# Neural-network predictions for known or invented materials (not calculations)

Crystal; Symmetry; Case; Theory; Result
Li₆Sc₄Zn₅₁Mo₂Ir₆; Immm; -; ML-r²SCAN+rVV10; absorptive part of the interband relative permittivity at 3 eV 15.4
MgZn₇Te₈; F-43m; 300 K; ML-r²SCAN; frequency ω at which the normalized cumulative κ_L reaches 90% 64.1 1/cm
Pd6CuAg2; C2/m; -; ML-r²SCAN; universal elastic anisotropy index 1.59
BiSbSe2S; R3m; -; ML-r²SCAN+rVV10; estimated band gap volume deformation potential 4.51 eV